The following values are all machine-learning estimates of the named functional's results, rather than calculations or measurements. Some random noise has been added.

The ML-predicted HSE06 binding energy E_b (neutral defects, energy released on pairing) for the F(O)–Br(O) center in monoclinic Ga2O3 is -0.3 eV.
The ML-predicted r2SCAN functional places the relaxed work of separation for Os(0001) deposited over Zr at a coverage of 0.55 ML on δ-MoN-structured MoN(10-10) (remark: not checked against measurements) at 3.1 J/m².
Entry for a defect pair in 1L-MoS<sub>2</sub> with the Zr adatom next to the Te_S substitutional defect: ML-predicted HSE06 defect binding energy (pair and separate parts all uncharged, positive means bound) = -0.5 eV.
Next is one Pt atom in an interstitial position at an interface site in the PtGe<sub>2</sub> (CaCl2 type)/Ge(111) stack (remark: an idealized interface), where ML-predicted r2SCAN puts the interfacial dopant segregation energy at -1.74 eV.
Question: For an interstitial vanadium atom complexed with F at the N position in h-BN (P6_3/mmc, #194), what is the E_bind for neutral pair from neutral constituents (energy cost of separating the pair) in ML-predicted HSE06? Answer: about 3.17 eV.
Question: For Bi substituting for Si sitting between the Lu (hcp) film and the Si(110) surface (remark: an idealized interface), what is the dopant segregation energy in ML-predicted r2SCAN? Answer: -1.68 eV.
Modelling interstitial Mn next to interstitial Mn in β-Ga2O3 (C2/m) with ML-predicted HSE06, one finds that the binding energy of the complex (energy cost of separating the pair) for neutral pair from neutral constituents is about 1.97 eV.
The pairing energy (neutral defects, positive if bound) obtained with ML-predicted HSE06 for Ta incorporated on the Y sublattice adjacent to P incorporated on the Y sublattice in cubic Y$_2$O$_3$ (#206) is 1.4 eV.
In the case of a substitutional Ge atom sitting between the Cr<sub>3</sub>Si (A15) film and the Si(001) surface (remark: an idealized interface), the dopant segregation energy from ML-predicted r2SCAN is 0.2 eV.
Note that the ML-predicted HSE06 binding energy for neutral defects (isolated defects minus complex) for Nb on Ge's site next to S on Ge's site in zinc-blende SiGe (F-43m, an ordered alloy) is about 1.0 eV.
Going by ML-predicted HSE06, the binding energy (positive if they attract) (between neutral defects) for Al on Ge's site next to Zr on Si's site in zinc-blende SiGe (F-43m, an ordered alloy) should be 0.2 eV.
The ML-predicted r²SCAN+rVV10 data give the work of adhesion (energy per area to part the interface into relaxed surfaces, leaving the impurity where the energy is lower) for Ru(0001) bonded to rutile-structured SnO<sub>2</sub>(110) with 10.9 B atoms per square nanometre in between (remark: this method failed a lab check: a work of adhesion's change between two substrates) as 3.1 J/m².
